These calculated values have been blurred a little, so none is exact

When B occupying one Ge site paired with N occupying one Ge site at nearest-neighbour distance in α-Ge is calculated with approximate HSE06, the E_B (neutral) is 0.66 eV. We ran approximate HSE06 on a vacancy on the N sublattice in the first coordination shell of the H_i defect in BN (F-43m) (remark: the atom fills the vacancy; v_N–H_i can rearrange into a lower defect; v_N can rearrange into a lower defect) and found that its binding energy (Fermi level at the valence band's top) is 2.06 eV. We ran approximate HSE06 on the As_N-N_i complex in wurtzite GaN and found that its binding energy (positive if they attract) (As_N(0) + N_i(+1) → As_N–N_i(+1)) is -0.04 eV. We ran approximate HSE06 on a Mg_Sc substitution beside an Al_Sc substitution in cubic Sc2O3 (Ia-3) and found that its reaction energy gain for Al_Sc(0) + Mg_Sc(0) → Al_Sc–Mg_Sc(0) is 0.72 eV. We ran approximate HSE06 on a complex of Mg at a site normally held by Si and a single C interstitial at nearest-neighbour separation in 4H-SiC (remark: Mg_Si–C_i(+2) can rearrange into a lower defect; Mg_Si–C_i can rearrange into a lower defect) and found that its transition level above valence band (+2/+1) is 0.57 eV. We ran approximate r2SCAN on mobile interstitial N in the +3 charge state in In2O3 (bixbyite) and found that its migration barrier (in all three dimensions) is 1.02 eV. We ran approximate HSE06 on the Mg_Hf-Zr_Hf complex in o-HfO2 (Pca21) (remark: the host may rearrange around Mg_Hf–Zr_Hf(+1); the host may rearrange around Mg_Hf(+1)) and found that its energy released by the reaction Mg_Hf(+1) + Zr_Hf(0) → Mg_Hf–Zr_Hf(+1) is 0.68 eV. We ran approximate HSE06 on Al in place of one Hf atom paired with F substituting for O in HfZrO4 (Pc) (an ordered alloy) and found that its E(-1/-2) − E_VBM is 4.97 eV.